Ba6MgPd2W3O18 [I4/mmm]; ML-hybrid DFT (HSE06); estimated electronic band gap: 2.3 eV
Li2La2Ti3O10 [C2/c, #15]; ML-DD-RSH-CAM with spin-orbit coupling; estimated electronic band gap: 5.0 eV
KCo(SO4)2 [P-1, #2]; ML-GW (G₀W₀@HSE06); estimated electronic band gap: 3.7 eV
Rb2TiCl2F4 [I4/mmm]; ML-hybrid DFT (HSE06); estimated electronic band gap: 4.9 eV
K2CrIrO6 [P21/c]; ML-hybrid DFT (HSE06); estimated electronic band gap: 1.2 eV
Li4Sc3Ti3NbPO16 [P-1, #2]; ML-hybrid DFT (HSE06); estimated electronic band gap: 1.3 eV
Ru2PtCa [P4/mmm]; ML-hybrid DFT (HSE06); estimated electronic band gap: 0.0 eV
SrMg3O4 [P42/n, #86]; ML-HSEsol; estimated electronic band gap: 4.7 eV
TlCuAl2S4 [Pmn21, #31]; ML-hybrid DFT (HSE06); estimated electronic band gap: 2.5 eV
SrCd3HgTe5 [Cc, #9]; ML-hybrid DFT (HSE06); estimated electronic band gap: 1.5 eV
SrCrSb [P4/nmm, #129]; ML-hybrid DFT (HSE06); estimated electronic band gap: 0.4 eV
LiBaScWN4 [Pc, #7]; ML-DD-r2SCANH with spin-orbit coupling; estimated electronic band gap: 3.8 eV
Sc4Ti3S12 [I-43d, #220]; ML-hybrid DFT (HSE06); estimated electronic band gap: 1.6 eV
CdSe3O8 [P42/m, #84]; ML-HSE06+D3; estimated electronic band gap: 4.9 eV
PtCS4 [P-1, #2]; ML-hybrid DFT (HSE06); estimated electronic band gap: 1.8 eV
AgCuAl2Se4 [I-4, #82]; ML-HSE06 with spin-orbit coupling; estimated electronic band gap: 2.2 eV
Ge14H13BrO3 [P21]; ML-hybrid DFT (HSE06); estimated electronic band gap: 2.2 eV
Ca2Ta2O7 [I4/mmm]; ML-hybrid DFT (HSE06); estimated electronic band gap: 3.8 eV
BaAg8Al4 [I4/mmm]; ML-hybrid DFT (HSE06); estimated electronic band gap: 0.0 eV
AsTeO4Br [P21/m, #11]; ML-DD-r2SCANH with spin-orbit coupling; estimated electronic band gap: 4.7 eV
CoAl3O6 [R3, #146]; ML-hybrid DFT (HSE06); estimated electronic band gap: 4.9 eV
ordered CuI0.5Br0.5 [I-42d, #122]; ML-hybrid DFT (HSE06); estimated electronic band gap: 2.5 eV
Ca20Te7As7PSe [Cmcm, #63]; ML-hybrid DFT (HSE06); estimated electronic band gap: 1.7 eV
Cd2YTaO6 [P-31c, #163]; ML-HSEsol; estimated electronic band gap: 4.2 eV